Properties predicted by machine learning (not calculations)

According to ML-r2SCAN meta-GGA, Sr2TeO5 in C2/c has a mean longitudinal polar phonon of 54.6 meV.
According to ML-r2SCAN+U shifted to the HSE06 gap, monoclinic GaCoY2O6 in P2_1/c has a refractive index at 589 nm of 2.18.
According to ML-r2SCAN shifted to the HSE06 gap, Ag3Bi7Te12 in C2/m has a refractive index at 589 nm of 5.75.
At the ML-r2SCAN with spin–orbit coupling level, tetragonal ordered Ba0.5Sr0.5ZrO3 in P4/mmm shows a valence spin splitting coefficient α of 0.0000 eV Å.
At the ML-r2SCAN meta-GGA level, trigonal ordered Zr1.5Ti0.5Cr2Te3Se4 in P-3m1 shows a highest plasma frequency of 1.35 eV.
According to ML-r2SCAN shifted to the HSE06 gap, tetragonal Ta2Y2CaN6 in I4/mmm has an onset of direct absorption at 10 per μm of 2.39 eV.
According to ML-r2SCAN+rVV10, the RuAl(110)/C-ended Ti3AlC(001) interface has a spacing of 1.87 Å.
According to ML-r2SCAN+rVV10, monoclinic BiSb3Se6 in Cm has an elastic constant (C44) of 18.8 GPa.
At the ML-r2SCAN+rVV10 shifted to the HSE06 gap level, monoclinic TiBi2Te4 in C2/m shows a predicted onset above band gap of 0.172 eV.
At the ML-r2SCAN meta-GGA level, orthorhombic Zn2La5NaSb2 in Pmmm shows an interband ε2 (3 eV) of 9.5.
According to ML-r2SCAN meta-GGA, MgSi(GaO3)2 in R-3 (at 300 K) has a lattice thermal conductivity of 13.2 W/(m K).
According to ML-r2SCAN meta-GGA, tetragonal PtV3 in P4/mmm has a spin polarisation of current of -3 %.
According to ML-r2SCAN meta-GGA, monoclinic Zr12C5N in C2/m has an elastic constant (C13) of 66 GPa.
At the ML-r2SCAN meta-GGA level, monoclinic I5Co4Ge in C2/m shows a size of the spin polarisation at Fermi level of 1.3 %.
According to ML-r2SCAN meta-GGA, rhombohedral CoMg3Ba6O11 in R-3c has a lead of parallel spins over the best other order of 1 meV per magnetic atom.
According to ML-r2SCAN+rVV10, amorphous Si0.56P0.39La0.05O2.17 (remark: a learned potential made the glass) has a mean bond length of 1.665 Å.
According to ML-r2SCAN meta-GGA, orthorhombic LaBeNb2Al4B2Ru5 in Cmmm has a mean interband ε2 from 800 to 2500 nm of 26.5.
At the ML-r2SCAN+rVV10 level, amorphous Al0.55P0.32Ta0.13O1.95 (remark: a learned potential made the glass) shows a mean bond length of 1.744 Å.
According to ML-r2SCAN with spin–orbit coupling, C14H14N2Se3 in P-1 has a valence spin splitting coefficient α of 0.0000 eV Å.
At the ML-r2SCAN+rVV10 level, amorphous W86Hf14 oxide (remark: a learned potential made the glass) shows a mean coordination of the cations of 5.21.
According to ML-r2SCAN meta-GGA, triclinic PuYBa2O6 in P1 has a largest atomic moment of 2.51 μB.
According to ML-r2SCAN meta-GGA, tetragonal Al2Au2Sr in I4/mmm has an elastic constant (C12) of 44 GPa.
At the ML-r2SCAN meta-GGA level, Sr2Lu2O5 in P4/mmm shows a strongest infrared line's intensity of 2395 km/mol.
At the ML-r2SCAN+rVV10 level, tetragonal ordered Mg0.125Cd0.875Te2 in P-4 shows a volume of 33.6 Å³/atom.